Surrogate-model predictions

## HfSi(210)–TiAl(101) interface
ML-estimated r2SCAN+rVV10 results
remark: this method has passed no lab check, and failed one on pairs that react
work of interfacial separation per unit area: 3 J/m2

## ZrN(001)–Pt3Sn(111) interface
ML-estimated r2SCAN+rVV10 results
remark: this method has passed no lab check, and failed one on pairs that react
work of interfacial separation per unit area: 2.9 J/m2

## Ho2O2Se(0001) (P-3m1) deposited on HfO2(10-1) (P2_1/c)
ML-estimated r2SCAN+rVV10 results
interface separation energy: 1.8 J/m2

## Tl(10-10) (P6_3/mmc) deposited on NiSi(011) (Pnma)
ML-estimated r2SCAN+rVV10 results
interface separation energy: 1.5 J/m2

## Sb(0001) (R-3m) deposited on Cu3Au(110) (Pm-3m)
ML-estimated r2SCAN+rVV10 results
interface separation energy: 1.3 J/m2

## ZnAl2S4(111) (Fd-3m) deposited on PbS(111) (Fm-3m)
ML-estimated r2SCAN+rVV10 results
interface separation energy: 0.9 J/m2

## Al(111) (Fm-3m) deposited on CrO2(101) (P4_2/mnm)
ML-estimated r2SCAN+rVV10 results
interface separation energy: 2.7 J/m2

## K2O(111) (Fm-3m) deposited on Na3Sb(0001) (P6_3/mmc)
ML-estimated r2SCAN+rVV10 results
interface separation energy: 0.5 J/m2

## Ta-terminated Ta2AlC(0001)–Cu3Au(111) interface
ML-estimated r2SCAN+rVV10 results
remark: this method has passed no lab check, and failed one on pairs that react
work of interfacial separation per unit area: 4.1 J/m2

## P63/m Ti3Se4(10-10) on Pm-3m YPd3(110)
ML-estimated r2SCAN+rVV10 results
interface separation energy: 2 J/m2

## Na(110) (Im-3m) deposited on PbSe(100) (Fm-3m)
ML-estimated r2SCAN+rVV10 results
remark: this method failed a lab check: work of separation
interface separation energy: 0.6 J/m2

## Ta2C(0001) (P-3m1) deposited on NdOBr(001) (P4/nmm)
ML-estimated r2SCAN+rVV10 results
remark: this method failed a lab check: work of separation
interface separation energy: 0.7 J/m2

## WC(10-10) (P-6m2) deposited on ThNi2(0001) (P6/mmm)
ML-estimated r2SCAN+rVV10 results
interface separation energy: 4.7 J/m2

## Pm-3m YPd3(111) on Im-3m Mo(100)
ML-estimated r2SCAN+rVV10 results
interface separation energy: 3.5 J/m2

## FeSi(100) (P2_13) deposited on TiPtGe(100) (F-43m)
ML-estimated r2SCAN+rVV10 results
interface separation energy: 3.6 J/m2

## NbPd3(101) (I4/mmm) deposited on ZnSe(110) (F-43m)
ML-estimated r2SCAN+rVV10 results
remark: this method failed a lab check: work of separation
interface separation energy: 1.9 J/m2